LaGa2AlO6 (C2/c), (001) surface by ML-r²SCAN → average surface stress (f_xx + f_yy)/2 (positive in tension) 1.44 N/m
Y₂Mn(PO₄)₂ (P2₁/c), (001) surface by ML-r2SCAN+U → average surface stress (f_xx + f_yy)/2 (positive in tension) 0.68 N/m
MgRhPtAu (Pmmm), (111) surface by ML-r²SCAN → average surface stress (f_xx + f_yy)/2 (positive in tension) 2.17 N/m
Mn3Sb4(N2H4)2(OH)2S8 (P-1), (010) surface by ML-r2SCAN+rVV10 → average surface stress (f_xx + f_yy)/2 (positive in tension) 0.13 N/m
rhodium diarsenide (RhAs₂) (P2₁/c), (001) surface by ML-r²SCAN → average surface stress (f_xx + f_yy)/2 (positive in tension) -0.43 N/m
Mg₁₂Ru₆Cu (Im3̄), (110) surface by ML-r²SCAN → average surface stress (f_xx + f_yy)/2 (positive in tension) 0.90 N/m
Fe₃Ba₂Se₂ (R3̄m), (0001) surface by ML-r²SCAN → average surface stress (f_xx + f_yy)/2 (positive in tension) 0.33 N/m
CrRu₆Pd₅ (Cmmm), (021) surface by ML-r²SCAN → average surface stress (f_xx + f_yy)/2 (positive in tension) 2.14 N/m
Sr₂Zr₆Ga₆PtRh₉ (R3̄m), (011̄2) surface by ML-r²SCAN → average surface stress (f_xx + f_yy)/2 (positive in tension) 1.46 N/m
NbVTe3Se3 (P21/m), (001) surface by ML-r2SCAN+rVV10 → average surface stress (f_xx + f_yy)/2 (positive in tension) 0.11 N/m
ZrNbCN (I4₁/amd), (001) surface by ML-r²SCAN → average surface stress (f_xx + f_yy)/2 (positive in tension) 3.30 N/m
CaNiSn₂ (Pnma), (010) surface by ML-r²SCAN → average surface stress (f_xx + f_yy)/2 (positive in tension) 0.53 N/m